Machine-learning estimates, not calculations

a V3B4 (001)/tungsten diphosphide (111) junction was studied in estimated r2SCAN+rVV10, where its work of separation (WoS) equals 4.31 J/m2. Within estimated r2SCAN+rVV10, a titanium aluminide (001)/nickel monosilicide (001) junction is found to have a work of separation (WoS) of 4.71 J/m2.